Rough figures, taken from calculations and perturbed at random.

With exchange and correlation described by approximate DFT (r2SCAN), the lowest energy found at a separation of 4.64 Å relative to the nearest-neighbor pair (charge state +3) for Zr on La's site next to a vacancy of O in hexagonal La2O3 (P-3m1) is about 0.7 eV.
Next is a Ti–Si defect pair (Ti_In–Si_In) in cubic In2O3, where approximate DFT (r2SCAN) puts the lowest energy found at a separation of 5.08 Å relative to the nearest-neighbor pair (charge state +2) at about 0.33 eV.
With approximate DFT (r2SCAN), the lowest energy found at a separation of 3.79 Å relative to the nearest-neighbor pair (charge state +3) for a vacancy–Cl defect pair (V_O–Cl_O) in α-Al2O3 is 1.0 eV.
Result for a Sn–In defect pair (Sn_Si–In_Si) in Si-I, approximate DFT (r2SCAN) level, lowest energy found at a separation of 4.52 Å relative to the nearest-neighbor pair (charge state -1): about -0.15 eV.
When a Ge–Al defect pair (Ge_C–Al_C) in cubic diamond (C) is treated with approximate DFT (r2SCAN), the lowest energy found at a separation of 2.52 Å relative to the nearest-neighbor pair (charge state -1) is -3.5 eV.
For the lowest energy found at a separation of 4.54 Å relative to the nearest-neighbor pair (charge state +3) for a vacancy–Al defect pair (V_N–Al_Ga) in alpha-GaN, the approximate DFT (r2SCAN) value is -0.11 eV.
The approximate DFT (r2SCAN) functional places the lowest energy found at a separation of 4.81 Å relative to the nearest-neighbor pair (charge state 0) for P on Se's site next to Re on W's site in 2H-WSe2 (P63/mmc) at 0.54 eV.
[approximate DFT (r2SCAN)] The lowest energy found at a separation of 3.89 Å relative to the nearest-neighbor pair (charge state -2) for a C–Al defect pair (C_N–Al_Si) in sinoite (Si2N2O) is -0.80 eV.
We report the approximate DFT (r2SCAN) lowest energy found at a separation of 4.94 Å relative to the nearest-neighbor pair (charge state -2) for a K–K defect pair (K_Sn–K_Sn) in tetragonal SnO as about -0.08 eV.
Q: What is the approximate DFT (r2SCAN) lowest energy found at a separation of 3.53 Å relative to the nearest-neighbor pair (charge state -1) for a Zr–N defect pair (Zr_Si–N_O) in alpha-quartz SiO2? A: about -0.47 eV.
The lowest energy found at a separation of 4.81 Å relative to the nearest-neighbor pair (charge state -2) obtained with approximate DFT (r2SCAN) for a Ta–P defect pair (Ta_W–P_Se) in 2H-WSe2 is about -0.56 eV.
